Estimates, from a fitted model

Columns: ML-estimated fundamental band gap [electronvolts]; ML-estimated Debye characteristic temperature [K]; ML-estimated total thermal conductivity [W/m·K]
Sr5Ti2Co3O13 is 1.63 451 2.82
Al0.69In0.31As0.56Sb0.44 is 1.43 290 5.2
Rb0.96K0.04NdO2 is 4.82 327 2.51
BaTm2S0.05Se3.95 is 2.20 224 1.29
TlBr0.25I2.75 is 1.50 96.1 0.341
Na0.2Li1.8MgSiO4 is 7.25 671 3.69
CaGd2O10Ti3 is 3.48 546 1.52
Y0.07Sc0.93Cl3 is 5.10 237 2.10